| formula | functional | remark | hole barrier from the first layer into the second [eV] |
|---|---|---|---|
| SrxPb1−xGeO3 (x = 0.5)–KxNa1−xNbO3 (x = 0.5) heterointerface, strained to SrTiO3 (001) | an ML model of a dielectric-dependent hybrid + SOC | this method failed a lab check | 0.82 |